Formula & Functional & Remark & Mass density (ρ) [g cm⁻³] \\
\hline
melt-quenched amorphous In0.09Ge0.04Se0.87 & ML-r2SCAN+rVV10 & a learned potential made the glass & 4.52 \\
a-Hf0.85Si0.08B0.07 & ML-r²SCAN & a learned potential made the glass & 13.05 \\
melt-quenched amorphous Hf0.47Ge0.4Y0.08Si0.05O1.96 & ML-r2SCAN+rVV10 & a learned potential made the glass & 6.60 \\
amorphous Ge3Se67S30 & ML-r2SCAN+rVV10 & a learned potential made the glass & 3.56 \\